Task: estimate the ML-DD-RSH-CAM result for As vacancy in BeAs2 (P43212) (remark: further charges may be stable).
Answer: acceptor level (0/-1) above Ev 1.1 eV

Q: What does ML-DFT-HSE06 give for a (010)-oriented surface of CuCa3Si2O8 (P21/c, monoclinic) (from the bulk band edges)?
A: The ionization potential is 7.0 eV.